Values estimated by a neural network for real and hypothetical materials.

Crystal	Symmetry	System	Theory	Remark	Acceptor ionization energy (0/-) [eV]
Sc4SeS5	C2/m	N_Se	ML-r2SCAN with HSE06 band edges	further charges may be stable	0.10